Machine-learning estimates, not calculations

ML-predicted HSE06 gives the Al_Hf-V_Hf pair in monoclinic HfO2 a binding energy at E_F = the host's own trapped hole's level of 0.15 eV.